None of the values below was calculated or measured; each is a machine-learned estimate of what the named method would yield. Some random noise has been added.

The binding energy E_b (> 0 is attractive) for neutral pair from neutral constituents obtained with ML-estimated HSE for Si on B's site next to interstitial Au in cubic BAs (F-43m) is 1.0 eV.
Note on a Pt_{i}-Bi_{Ge} pair in rutile GeO2: binding energy of the complex (neutral pair from neutral constituents, positive means attraction) with ML-estimated HSE is 0.5 eV.
We consider the Sn–vacancy complex (Sn_Cu–V_O) in Cu2O (Pn-3m), for which the ML-estimated HSE association energy (positive = bound) for neutral pair from neutral constituents is about 0.83 eV.
For the pairing energy (neutral defects, positive = bound) for W on In's site next to interstitial Cl in zinc-blende InP (F-43m), the ML-estimated HSE value is about 0.83 eV.
System: a pair of adjacent defects in ML WS2 comprising the hydrogen-on-S substitution and a single hydrogen atom replacing S (remark: all defects neutral); functional: ML-estimated HSE; defect-pair binding energy: 0.91 eV.
